# Neural-network predictions for known or invented materials (not first-principles results)

With ML-r²SCAN+rVV10, we obtain for a neutral Al vacancy in InAlSb2 in P42/mcm (Al-rich) a formation energy of 2.53 eV.
Calculations on a-B-Si-Al-O-N (cation ratio B:Si:Al = 39:31:30, N/(N+O) = 0.12) with ML-r²SCAN with HSE06's shift (remark: a learned potential made the glass; this method failed a lab check) yield an estimated Tauc optical gap of 6.12 eV.